Neural-network predictions for possibly hypothetical materials (not first-principles results):

Li₂Tl₂V₈Cr₃S₂₂ (Pmma) by ML-r2SCAN meta-GGA => absorption of a small sphere in water (400 to 700 nm) 9.9 μm²/μm³
intermetallic Zr₃Zn₂Pd (Cmmm) by ML-r2SCAN meta-GGA => absorption of a small sphere in water (400 to 700 nm) 16.7 μm²/μm³
strontium indium germanide (Sr₃In₂Ge₃) (Cmcm) by ML-r2SCAN meta-GGA => absorption of a small sphere in water (400 to 700 nm) 11.0 μm²/μm³
Hf2Ni3 (P42/mcm) by ML-r2SCAN meta-GGA => absorption of a small sphere in water (400 to 700 nm) 11.8 μm²/μm³